Machine-learning estimates for materials that may not exist.

According to ML-r2SCAN+rVV10, AgMnHgGeTe4 in I-4 has a predicted VBM–CBM gap of 0.00 eV.
According to ML-r2SCAN+U, Mg3Sb2Se6 in C2/m, #12 (remark: without LO-TO splitting) has a top zone-centre optical mode of 255 1/cm.